Machine-learning estimates, not calculations

* monoclinic HfO<sub>2</sub>, Ba<sub>Hf</sub>–Co<sub>i</sub> pair: estimated hybrid DFT (HSE06) association energy (Ba<sub>Hf</sub><sup>-1</sup> + Co<sub>i</sub><sup>+2</sup> -> (Ba<sub>Hf</sub>–Co<sub>i</sub>)<sup>+1</sup>, energy cost of separating the pair) 1.65 eV